Estimated by a model fitted to DFT

Ga(010)/Ni2B(112) interface; ML-r2SCAN+rVV10 (remark: this method has passed no lab check, and failed one on pairs that react); work of interfacial separation per unit area 3.22 J/m^2
K2NiF4-type Ba2ZrS4(001)/ε-ZnO2H2(001) interface; ML-r2SCAN+rVV10; interface separation energy 1.28 J/m^2
Cmcm NiB(111) on Fm-3m Al(100); ML-r2SCAN+rVV10; interface separation energy 2.68 J/m^2
pyrochlore Bi2Ru2O7(110)/cubic K2SnCl6(110) interface; ML-r2SCAN+rVV10 (remark: this method failed a lab check: work of separation); interface separation energy 0.74 J/m^2